{"compound": "film of crystalline W₃Pt on a-ZrO₂", "method": "ML-r²SCAN", "remark": "a learned potential made the glass; this method failed a lab check", "eWF [eV]": 4.2}